* rhombohedral Bi2Te2Se(0001) covered by tetragonal TiGa3(101): ML-r2SCAN+rVV10 (remark: this method failed a lab check) ideal work of separation (W_sep) 0.9 J m⁻²
* tetragonal ZrH2(101)/orthorhombic Sb2Se3(100) Schottky contact: ML-r2SCAN+rVV10 with HSE06 band edges (remark: this method failed a lab check) n-type Schottky barrier height 0.3 eV